InLa2Sb3 in Cc, interstitial La; ML-HSE06 (remark: further charges may be stable); transition level ε(+/0) measured from the VBM 0.50 eV